Machine-learning estimates for real and hypothetical materials (not first-principles results)

formula, space group, theory, reflection dip wavelength λ_dip [nm]
Cu₂MgTe₃ (copper magnesium telluride), P2₁/m, ML-r2SCAN+rVV10, 495
intermetallic ZrCoIrIn, F-43m, ML-DFT-r2SCAN, 661